Rough figures, taken from calculations and perturbed at random

The Ba(Hf)–Sr(Hf) pair in monoclinic HfO2 [P21/c] was studied in approximate DFT-HSE06, where its trap level Et − Ev (-2/-4) equals 1.94 eV.

The C(Al)–Zr(Al) pair in alpha-Al2O3 [R-3c] was studied in approximate DFT-HSE06 (remark: C_Al–Zr_Al(0) has rearranged away from the named sites; C_Al–Zr_Al(-2) has rearranged away from the named sites; the host may rearrange around C_Al–Zr_Al(-2)), where its trap level Et − Ev (0/-2) equals 6.24 eV.

Cl on Se's site next to a vacancy of Se in 2H-WSe2 [P63/mmc] was studied in approximate DFT-HSE06, where its trap level Et − Ev (+1/0) equals 0.65 eV.

The Ga(Si)–V(Si) pair in 4H-SiC was studied in approximate DFT-HSE06 (remark: Ga_Si–v_Si(-1) can rearrange into a lower defect; Ga_Si–v_Si can rearrange into a lower defect), where its trap level Et − Ev (-1/-2) equals 1.92 eV.

Within approximate DFT-HSE06, the Ga(Al)–Ti(Al) pair in AlN is found to have a trap level Et − Ev (0/-1) of 5.12 eV.

Within approximate DFT-HSE06, the C(i)–H(i) pair in Si is found to have a trap level Et − Ev (+1/0) of 0.45 eV.

The point defect N(O) in monoclinic ZrO2 was studied in approximate DFT-HSE06, where its trap level Et − Ev (+2/-1) equals 1.76 eV.

Within approximate DFT-HSE06, the Al(Hf)–Sc(Hf) pair in ordered Hf0.5Zr0.5O2 [Pc] (an ordered alloy) (remark: the host may rearrange around Al_Hf–Sc_Hf(+1); the host may rearrange around Al_Hf–Sc_Hf(0)) is found to have a trap level Et − Ev (+1/0) of 0.86 eV.

Within approximate DFT-HSE06, the Al(Si)–V(N) pair in sinoite (Si2N2O) (remark: Al_Si–v_N can rearrange into a lower defect) is found to have a trap level Et − Ev (-1/-2) of 5.24 eV.

Within approximate DFT-HSE06, interstitial N in wurtzite GaN [P63mc] is found to have a trap level Et − Ev (+1/0) of 1.76 eV.

The Ge(Si)–V(O) pair in α-quartz SiO2 was studied in approximate DFT-HSE06 (remark: Ge_Si–v_O(+2) may not be converged), where its trap level Et − Ev (+2/0) equals 2.1 eV.

Within approximate DFT-HSE06, the N(O)–V(O) pair in zircon-type ZrSiO4 (remark: N_O–v_O(+4) may not be converged) is found to have a trap level Et − Ev (+4/+3) of 0.39 eV.